At the ML-HSE06 level, C13H13ClN2O2 [P21] shows an estimated energy gap of 4.1 eV.
According to ML-GW (G0W0@r²SCAN), TeS2 [C2] has an estimated energy gap of 2.1 eV.
According to ML-HSE06, Mg4Zn3SnAs6 [Pc] has an estimated energy gap of 1.0 eV.
According to ML-DD-RSH-CAM with spin-orbit coupling, MgBe7Te8 [F-43m] has an estimated energy gap of 2.7 eV.
According to ML-HSE06, KSn3Sb2Te6I3 [P-1] has an estimated energy gap of 1.1 eV.
At the ML-HSE06 level, Zn2Al2S5 [C2] shows an estimated energy gap of 4.0 eV.
According to ML-DD-r²SCANH with spin-orbit coupling, NaCl [P6_3/mmc] has an estimated energy gap of 8.8 eV.
At the ML-HSE06 level, WO3(N2O4) [P-42_1m] shows an estimated energy gap of 3.0 eV.
At the ML-HSE06 level, Tl2CdBr5 [Cm] shows an estimated energy gap of 1.9 eV.
At the ML-HSE06 level, Zr2ZnAl [I4/mmm] shows an estimated energy gap of 0.0 eV.
At the ML-HSE06 level, K2BaMo2O8 [R-3m] shows an estimated energy gap of 6.0 eV.
At the ML-HSE06 level, NiCo5O12 [P-1] shows an estimated energy gap of 2.2 eV.
At the ML-HSE06 level, MgSi34C38 [Cm] shows an estimated energy gap of 2.9 eV.
At the ML-GW (G0W0@r²SCAN) level, KNaSrTa2O7 [P-3] shows an estimated energy gap of 5.8 eV.
According to ML-HSE06, LiSi3NiH7 [P-4] has an estimated energy gap of 1.6 eV.
According to ML-HSE06, Y6Pt2Se [R3] has an estimated energy gap of 0.0 eV.